Estimated by a model fitted to DFT

Task: estimate the ML-estimated r²SCAN+rVV10 result for orthorhombic Pt₃Ge₂(001)/tetragonal Mo₂N(100).
Answer: interface separation energy 2.39 J/m²

Task: estimate the ML-estimated r²SCAN+rVV10 result for cubic Ca(111)/δ-TaNi₃(100).
Answer: interface separation energy 2.64 J/m²

Q: What does ML-estimated r²SCAN+rVV10 give for rhombohedral RbTbS₂(10-14)/chalcopyrite-type ZnSnSb₂(110)?
A: The interface separation energy is 0.46 J/m².

Task: estimate the ML-estimated r²SCAN+rVV10 result for cubic LaNi₂(100)/β-Ta₂N(10-10).
Answer: interface separation energy 3.6 J/m²

Task: estimate the ML-estimated r²SCAN+rVV10 result for a film of Cr(110) on Ti₅Si₃(10−10) (remark: this method has passed no lab check, and failed one on pairs that react).
Answer: work of interfacial separation per unit area 4.51 J/m²

Task: estimate the ML-estimated r²SCAN+rVV10 result for orthorhombic CuTe(001)/ferroelectric orthorhombic HfO₂(100) (remark: this method failed a lab check: work of separation).
Answer: interface separation energy 0.31 J/m²

Task: estimate the ML-estimated r²SCAN+rVV10 result for a film of Al(111) on brookite-structured TiO₂(001) (remark: this method failed a lab check: a work of adhesion's change between two substrates).
Answer: work of interfacial separation per unit area 1.27 J/m²

Task: estimate the ML-estimated r²SCAN+rVV10 result for orthorhombic RuB₂(100)/tetragonal Ta₂Ni(101).
Answer: interface separation energy 4.9 J/m²

Q: What does ML-estimated r²SCAN+rVV10 give for Fm-3m Al(110) on Fm-3m ScSb(100)?
A: The interface separation energy is 1.04 J/m².

Task: estimate the ML-estimated r²SCAN+rVV10 result for B32 LiGa(110)/rhombohedral Ni₃Se₂(10-11).
Answer: interface separation energy 1.23 J/m²

Task: estimate the ML-estimated r²SCAN+rVV10 result for cubic Laves phase NdMg₂(110)/rhombohedral B₆As(10-11) (remark: this method failed a lab check: work of separation).
Answer: interface separation energy 2.99 J/m²

Task: estimate the ML-estimated r²SCAN+rVV10 result for rhombohedral RbLaS₂(0001)/tetragonal La₂O₂Te(102).
Answer: interface separation energy 0.56 J/m²

Task: estimate the ML-estimated r²SCAN+rVV10 result for cubic YH₂(111)/cubic Mg₂Ge(110) (remark: this method failed a lab check: work of separation).
Answer: interface separation energy 1.23 J/m²

Q: What does ML-estimated r²SCAN+rVV10 give for cubic FeNi₃(100)/tetragonal CuAu(110)?
A: The interface separation energy is 3.47 J/m².

Q: What does ML-estimated r²SCAN+rVV10 give for face-centered cubic Al(111)/face-centered cubic Au(100)?
A: The interface separation energy is 2.83 J/m².

Q: What does ML-estimated r²SCAN+rVV10 give for cubic YZn(100)/hexagonal Sr(10-10)?
A: The interface separation energy is 1.59 J/m².